Ag$_{3}$Ga$_{3}$Al$_{2}$(40$\bar{1}$) slab in #12 | ML-r²SCAN | CO adsorption energy (r2SCAN) -0.46 eV
Pt$_{5}$RhP in #123 | ML-r²SCAN | electrical resistivity at 300 K 20.7 μΩ-cm
InGaP$_{2}$(001) covered by ZrNi$_{2}$Si$_{2}$ | ML-r²SCAN | energy per unit interface area 0.59 J/m2
HfO$_{2}$(210) [Pca2$_{1}$]/MgGeO$_{3}$(110) [C2/c] interface | ML-r2SCAN+rVV10 (remark: this method failed a lab check) | ideal work of separation (W$_{sep}$) 1.68 J/m2